bilayer TaTcTe4 by ML-r²SCAN+rVV10 (remark: this method failed a lab check) => energy per unit area required to separate the layers 0.35 J m⁻²
FrPaO3 (space group Fd-3m) by ML-GW (G₀W₀@r²SCAN) => predicted band gap 5.2 eV
PuMgCuNiBr8 (space group P3m1) by ML-r²SCAN+rVV10 => predicted band gap 0.5 eV
Ge₂Mg(10-13) slab (space group P-3m1) by ML-RPBE => CO adsorption energy using the revised PBE functional of Hammer, Hansen and Nørskov -0.3 eV
Be (0001)/ZnO (0001)A stack by ML-r²SCAN+rVV10 (remark: this method failed a lab check) => work per unit area to separate the interface into two free surfaces 2.4 J m⁻²
O₈ScSe₂V (space group P2₁/c), Cr_Sc defect by ML-hybrid DFT (HSE06) (remark: further charges may be stable) => acceptor level (0/−) above Ev 3.0 eV
CsBr (110)/AlAs (110) interface by ML-r²SCAN+rVV10 with HSE06 band edges => Ev(CsBr) - Ev(AlAs) -2.2 eV
amorphous B₀.₆₃Si₀.₂₇Sr₀.₁O₁.₅₈₅ by ML-r²SCAN+rVV10 (remark: a learned potential made the glass) => formation energy -2.7 eV per atom